Surrogate-model predictions

When a pyrochlore lutetium stannate (110)/cubic rubidium hexachloroplatinate (110) stack is calculated with ML-r²SCAN+rVV10, the work of separation per unit area is 0.4 J m⁻².

We ran ML-r²SCAN+rVV10 on a cubic YIr2 (100)/cubic lithium bromide (100) stack (remark: this method failed a lab check: work of separation) and found that its work of separation per unit area is 0.69 J m⁻².

When a tetragonal molybdenum dioxide (001)/trigonal magnesium iodide (0001) stack is calculated with ML-r²SCAN+rVV10 (remark: this method failed a lab check: work of separation), the work of separation per unit area is 0.34 J m⁻².

We ran ML-r²SCAN+rVV10 on an orthorhombic scandium monogermanide (111)/rhombohedral LaCuO3 (11-20) stack and found that its work of separation per unit area is 3.21 J m⁻².

When Fm-3m NdTe(100) on P-3m1 Ti2O(10-10) is calculated with ML-r²SCAN+rVV10, the work of separation per unit area is 2.24 J m⁻².

We ran ML-r²SCAN+rVV10 on a C15 ScNi2 (111)/palmierite-type Ba3P2O8 (0001) stack (remark: this method failed a lab check: work of separation) and found that its work of separation per unit area is 1.07 J m⁻².

We ran ML-r²SCAN+rVV10 on an orthorhombic hafnium monosilicide (210)/tetragonal Mo5Ge3 (110) stack and found that its work of separation per unit area is 3.19 J m⁻².

We ran ML-r²SCAN+rVV10 on a cubic LiZn (111)/orthorhombic zirconium digermanide (021) stack and found that its work of separation per unit area is 1.55 J m⁻².

We ran ML-r²SCAN+rVV10 on a rock-salt holmium monosulfide (100)/rhombohedral sodium lutetium sulfide (0001) stack (remark: this method failed a lab check: work of separation) and found that its work of separation per unit area is 0.55 J m⁻².

When a rutile ruthenium dioxide (100)/fcc gold (100) stack is calculated with ML-r²SCAN+rVV10, the work of separation per unit area is 1.03 J m⁻².

We ran ML-r²SCAN+rVV10 on an orthorhombic nickel monosilicide (111)/tetragonal InGaSb2 (001) [zincblende (100)] stack (remark: this method failed a lab check: work of separation) and found that its work of separation per unit area is 1.74 J m⁻².

When a C15 HfMo2 (100)/tetragonal dizirconium silicide (101) stack is calculated with ML-r²SCAN+rVV10, the work of separation per unit area is 4.48 J m⁻².